Surrogate-model predictions

a ScPt(111) (Pm$\bar{3}$m)/NiGe(101) (Pnma) stack was studied in surrogate r²SCAN+rVV10, where its W$_{sep}$ equals 2.86 J/m^2.

Within surrogate r²SCAN+rVV10, a BaZnO$_{2}$(01$\bar{1}$2) (P3$_{1}$21)/SrZnF$_{4}$(001) (I4$_{1}$/a) stack is found to have a W$_{sep}$ of 1 J/m^2.

a Nb(110) (Im$\bar{3}$m)/LuVO$_{4}$(110) (I4$_{1}$/amd) stack was studied in surrogate r²SCAN+rVV10 (remark: this method failed a lab check: work of separation), where its W$_{sep}$ equals 1.97 J/m^2.

Cmcm ZrGe2(021) on Pnma CsPbBr3(010) was studied in surrogate r²SCAN+rVV10 (remark: this method failed a lab check: work of separation), where its W$_{sep}$ equals 0.52 J/m^2.

a PtSn$_{2}$(111) (Fm$\bar{3}$m)/SrSb$_{2}$O$_{6}$(11$\bar{2}$0) (P$\bar{3}$1m) stack was studied in surrogate r²SCAN+rVV10 (remark: this method failed a lab check: work of separation), where its W$_{sep}$ equals 1 J/m^2.

Within surrogate r²SCAN+rVV10, Re(0001)/Ti$_{2}$N(111) (anti-rutile structure) (remark: this method has passed no lab check, and failed one on pairs that react) is found to have a W$_{sep}$ of 3.95 J/m^2.

Within surrogate r²SCAN+rVV10, a Be(10$\bar{1}$1) (P6$_{3}$/mmc)/HfTe$_{3}$(001) (P2$_{1}$/m) stack is found to have a W$_{sep}$ of 0.76 J/m^2.

Within surrogate r²SCAN+rVV10, P63/mmc AuSn(10-11) on Immm Na2PtO2(010) (remark: this method failed a lab check: work of separation) is found to have a W$_{sep}$ of 1.04 J/m^2.

P63/mmc CaIn2P2(10-12) on Pm-3m PbTiO3(100) was studied in surrogate r²SCAN+rVV10, where its W$_{sep}$ equals 1.01 J/m^2.

a Co$_{2}$FeAl(100) (Fm$\bar{3}$m)/SrS$_{2}$(001) (I4/mcm) stack was studied in surrogate r²SCAN+rVV10 (remark: this method failed a lab check: work of separation), where its W$_{sep}$ equals 2.7 J/m^2.

a MoSi$_{2}$(001) (I4/mmm)/SnSe$_{2}$(0001) (P$\bar{3}$m1) stack was studied in surrogate r²SCAN+rVV10 (remark: this method failed a lab check: work of separation), where its W$_{sep}$ equals 1.28 J/m^2.

Cr(110)/LaInO$_{3}$(001) (orthorhombic perovskite structure) was studied in surrogate r²SCAN+rVV10 (remark: this method failed a lab check: a work of adhesion's change between two substrates), where its W$_{sep}$ equals 2.91 J/m^2.

Pm-3m LaSn3(110) on Pbam PbZrO3(100) was studied in surrogate r²SCAN+rVV10 (remark: this method failed a lab check: work of separation), where its W$_{sep}$ equals 0.81 J/m^2.

Within surrogate r²SCAN+rVV10, an Al(100) (Fm$\bar{3}$m)/SrAg$_{5}$(0001) (P6/mmm) stack is found to have a W$_{sep}$ of 2.1 J/m^2.

a PtIn$_{2}$(110) (Fm$\bar{3}$m)/Ba$_{2}$ZnAs$_{2}$(010) (Ibam) stack was studied in surrogate r²SCAN+rVV10 (remark: this method failed a lab check: work of separation), where its W$_{sep}$ equals 0.87 J/m^2.

Within surrogate r²SCAN+rVV10, a Pd$_{2}$Ge(10$\bar{1}$0) (P$\bar{6}$2m)/GaP(100) (F$\bar{4}$3m) stack (remark: this method failed a lab check: work of separation) is found to have a W$_{sep}$ of 1.91 J/m^2.

Within surrogate r²SCAN+rVV10, a TaB$_{2}$(0001) (P6/mmm)/Zr$_{5}$Al$_{3}$C(0001) (P6$_{3}$/mcm) stack is found to have a W$_{sep}$ of 4.68 J/m^2.

Pm-3m CsBr(110) on Fm-3m LuN(100) was studied in surrogate r²SCAN+rVV10, where its W$_{sep}$ equals 0.36 J/m^2.

Within surrogate r²SCAN+rVV10, an Al(111) (Fm$\bar{3}$m)/In(001) (I4/mmm) stack is found to have a W$_{sep}$ of 1.17 J/m^2.

a Fe(100) (Im$\bar{3}$m)/AuZn(110) (Pm$\bar{3}$m) stack was studied in surrogate r²SCAN+rVV10, where its W$_{sep}$ equals 3.05 J/m^2.

Within surrogate r²SCAN+rVV10, P-42m AgIn5Se8(001) on P4/nmm NdOCl(001) is found to have a W$_{sep}$ of 0.35 J/m^2.

I4/mcm Nb5Ge3(110) on P4/mmm MnIr(110) was studied in surrogate r²SCAN+rVV10, where its W$_{sep}$ equals 4.31 J/m^2.

I-42d CuAlS2(110) on Cmc21 Gd3GaO6(110) was studied in surrogate r²SCAN+rVV10, where its W$_{sep}$ equals 1.44 J/m^2.

a SnSe(010) (Cmcm)/RbDyS$_{2}$(0001) (R$\bar{3}$m) stack was studied in surrogate r²SCAN+rVV10, where its W$_{sep}$ equals 0.23 J/m^2.